Estimates, from a fitted model

# ML-estimated band gap E_g [eV]; ML-estimated thermal conductivity [W/(m K)]; ML-estimated formation enthalpy [eV/atom]; ML-estimated optical dielectric constant; ML-estimated volume per atom [Å³]
Ag₀.₀₁₇₈Cu₀.₈₇₄₂Ga₅.₅₀₃Se₇.₆₀₅, 1.89 2.6 -0.73 6.9 23.8
Y₂TiNiO₆, 2.50 2.8 -3.21 4.58 11.31
Ca(AsO₂)₂, 4.11 2.6 -2.03 3.48 15.58
CaSmO₃, 4.84 2.8 -3.37 3.82 14.58
Rb₃CaRhF₈, 3.49 1.1 -2.99 2.18 16.67
ZnSe₀.₉₅S₀.₀₅, 2.66 8.0 -0.87 6.0 22.6
Ca₃In₂O₆, 3.76 4.1 -2.62 3.64 13.96
BaAlSiCl, 1.11 2.3 -1.25 7.3 26.4
CsYbSmAgSe₄, 1.34 0.77 -1.64 6.3 28.3
Na₅GeSb₃, 0.86 1.1 -0.42 8.9 28.8
LaTe2Cu, 0.87 1.1 -1.17 11.8 27.3
KZn₄(InS₃)₃, 2.73 2.1 -0.96 5.1 23.1
Ag₆AsO₅Cl, 1.79 0.74 -0.61 4.62 15.79
cubic Lu₁.₉Ho₀.₁O₃ (No. 206), 5.57 8 -3.90 3.59 14.15
K₂V₂.₂₅Te₀.₇₅O₈, 2.46 1.3 -2.22 3.53 15.97
K4Tl9(ScS3)4, 1.83 0.9 -1.24 6.6 26.4
AgGa₀.₃Sb₁.₇F₁₂, 2.63 1.6 -2.13 2.18 14.32
InV₄Se₈, 0.18 1.9 -0.83 13.7 20.5
Tb₀.₁Ce₀.₉HSe, 1.65 2.3 -1.62 6.7 19.39
RbGeBr₂.₁₅Cl₀.₈₅, 2.88 0.44 -1.29 3.71 33.9
H₂Nb₄Te₄O₁₉, 3.39 1.4 -1.95 5.01 13.19
Ge₀.₂Te₀.₄Pb₀.₈Se₀.₆, 0.34 0.60 -0.40 23.1 29.5
MgCd₂Br₆, 4.65 1.1 -1.31 3.64 28.2
K₉LaTe₆, 2.54 0.9 -1.28 4.07 40.9